Approximate values: calculated results with some random noise added.

The change in electron Schottky barrier height that approximate HSE06+SOC assigns to silicon contacted by amorphous Ti0.50Si0.50 (sample 11) with In in place of Si at site 1 of plane 4 (4 neighboring Si atoms) is 0.5 eV.
Evaluating the change in electron Schottky barrier height for Se substituting for Ge in plane 4 (site 4, 3 Ge and 1 Si neighbors) at the a-Ti0.50(Si,Ge)0.50/Si0.5Ge0.5 interface, sample 2 with approximate r²SCAN (VASP, relaxed) gives -0.35 eV.
For a system consisting of an amorphous Ti0.50Si0.50 contact on Si (wide sample 5) with Se in place of the Si atom at site 6 in the film (adjacent to 4 Ti and 2 Si), the approximate r²SCAN (VASP, relaxed) change in electron Schottky barrier height is about 0.16 eV.
If you need the change in electron Schottky barrier height for the B-on-Si substitution with 2 Ti, 2 Ge and 2 Si neighbours at the a-Ti0.33(Si,Ge)0.67-on-Si0.5Ge0.5 contact (layer 1, site 2, sample 4), approximate r²SCAN (VASP, relaxed, force limit: 0.01) gives about 0.0 eV.
We report the approximate r²SCAN (VASP, relaxed) change in electron Schottky barrier height for B for Si in the film (site 2, with 4 Ti and 2 Si as neighbours) at a contact of amorphous Ti0.50Si0.50 on Si, sample 14 as -0.03 eV.
Result for Sn for Si in plane 3 (site 1, with 4 Si as neighbours) at a contact of amorphous Mo0.33Si0.67 on Si, sample 3, approximate r²SCAN (VASP, relaxed, k points: 4, spin orbit: False) level, change in electron Schottky barrier height: about -0.03 eV.
Turning to a substitutional antimony impurity at the amorphous-Co0.50Si0.50-on-Si contact (sample 1, atomic plane 2, Si site 2, first shell of 1 Co and 4 Si), the approximate HSE06+SOC change in electron Schottky barrier height amounts to about -0.28 eV.
Our approximate r²SCAN (VASP, relaxed, spin orbit: False) estimate of the change in electron Schottky barrier height for substitutional Sb on Si site 1 (2 Ti and 3 Si neighbors) in the film of the amorphous Ti0.33Si0.67/Si contact (sample 2) is -0.16 eV.
If approximate r²SCAN (VASP, relaxed, k points: 4) is used for a substitutional boron impurity at the Si0.5Ge0.5/amorphous Ti0.33(Si,Ge)0.67 junction (sample 2, atomic plane 1, germanium site 3, adjacent to 1 titanium, 2 germanium and 1 silicon atoms), the resulting change in electron Schottky barrier height is -0.07 eV.
The approximate r²SCAN (VASP, relaxed, spin orbit: False) result for the change in electron Schottky barrier height of silicon contacted by amorphous Pt0.50Si0.50 (sample 3) with In in place of Si at site 1 of plane 2 (4 neighboring Si atoms) is about 0.0 eV.
Evaluating the change in electron Schottky barrier height for Ga substituting for Ge in plane 4 (site 3, 2 Ge and 2 Si neighbors) at the a-Ti0.50(Si,Ge)0.50/Si0.5Ge0.5 interface, sample 1 with approximate HSE06+SOC gives 0.72 eV.
What does approximate r²SCAN (VASP, relaxed, force limit: 0.01) give for the change in electron Schottky barrier height of germanium contacted by amorphous Ti0.50Ge0.50 (sample 1) with B in place of Ge at site 2 of plane 2 (4 neighboring Ge atoms)? 0.3 eV.
The approximate r²SCAN (Ansatz, on VASP's structure, k points: 4) change in electron Schottky barrier height for C for Ge in the film (site 1, with 5 Ti and 1 Ge as neighbours) at a contact of amorphous Ti0.50(Si,Ge)0.50 on Si0.5Ge0.5, sample 13 is about 0.27 eV.
Within the approximate r²SCAN (VASP, relaxed) approximation, the change in electron Schottky barrier height for P for Si in plane 4 (site 1, with 4 Si as neighbours) at a contact of amorphous Ni0.50(Si,Ge)0.50 on Si0.5Ge0.5, sample 3 takes the value -0.51 eV.
Estimated change in electron Schottky barrier height for P for Ge in plane 2 (site 1, with 2 Ge and 2 Si as neighbours) at a contact of amorphous Ti0.50(Si,Ge)0.50 on Si0.5Ge0.5, sample 2 (approximate r²SCAN (Ansatz, on VASP's structure)): -0.1 eV.
In the approximate r²SCAN (Ansatz, on VASP's structure, force limit: 0.01) description of Se substituting for Si in plane 5 (site 8, 4 Si neighbors) at the a-Ti0.50Si0.50/Si interface, wide sample 1, the change in electron Schottky barrier height is about -0.22 eV.
The predicted change in electron Schottky barrier height for Sb for Ge in the film (site 6, with 5 Ti, 1 Ge and 1 Si as neighbours) at a contact of amorphous Ti0.50(Si,Ge)0.50 on Si0.5Ge0.5, wide sample 4, using approximate HSE06+SOC, is about 0.16 eV.
Method: approximate HSE06+SOC; property: change in electron Schottky barrier height; structure: a substitutional tin impurity at the amorphous-Ti0.50Si0.50-on-Si contact (sample 7, atomic plane 1, Si site 3, first shell of 4 Ti and 2 Si); value: 0.0 eV.
